Machine-learning estimates, not calculations

{"formula": "YGa2(0001) (P6/mmm)/Ta2GaC(0001) (P6_3/mmc)", "xc": "ML-predicted r²SCAN+rVV10", "work of separation [J/m²]": 3.9}
{"formula": "Fm-3m Na2Se(111) on Pnma CaSnO3(010)", "xc": "ML-predicted r²SCAN+rVV10", "work of separation [J/m²]": 1.11}
{"formula": "Pnma Ca3SiO(100) on P-43m Cu3VS4(110)", "xc": "ML-predicted r²SCAN+rVV10", "work of separation [J/m²]": 1.65}
{"formula": "Co2FeGa(100) (Fm-3m)/GeO2(100) (P4_2/mnm)", "xc": "ML-predicted r²SCAN+rVV10", "remark": "this method failed a lab check: work of separation", "work of separation [J/m²]": 1.52}
{"formula": "VB2(10-12) (P6/mmm)/Ag2F(10-10) (P-3m1)", "xc": "ML-predicted r²SCAN+rVV10", "work of separation [J/m²]": 3.28}
{"formula": "Cu3Au(111) on LiYF4(101) (scheelite structure)", "xc": "ML-predicted r²SCAN+rVV10", "remark": "this method failed a lab check: a work of adhesion's change between two substrates", "work of separation [J/m²]": 0.45}
{"formula": "TaN(11-20) (P-62m)/Si(100) (Fd-3m)", "xc": "ML-predicted r²SCAN+rVV10", "remark": "this method failed a lab check: work of separation", "work of separation [J/m²]": 2.27}
{"formula": "Zn(0001) (P6_3/mmc)/HfN(100) (Fm-3m)", "xc": "ML-predicted r²SCAN+rVV10", "work of separation [J/m²]": 1.77}